{"compound": "Ta₂O₅", "space_group": "C2/c, #15", "system": "fluorine at the oxygen position", "method": "ML-r2SCAN with HSE06 band edges", "remark": "further charges may be stable", "transition level above valence band (+1/0) [eV]": 4.3}
{"compound": "CdSiP2", "space_group": "I-42d", "system": "V on Cd's site", "method": "ML-HSE06", "remark": "further charges may be stable", "transition level above valence band (+1/0) [eV]": 0.7}
{"compound": "MgRu₂O₅", "space_group": "Cmcm, #63", "system": "hydrogen interstitial", "method": "ML-DD-RSH-CAM", "remark": "further charges may be stable", "transition level above valence band (+1/0) [eV]": 2.0}
{"compound": "Ba4Ta2O9", "space_group": "P63/m", "system": "Cl on O's site", "method": "ML-DD-RSH-CAM", "remark": "further charges may be stable", "transition level above valence band (+1/0) [eV]": 5.5}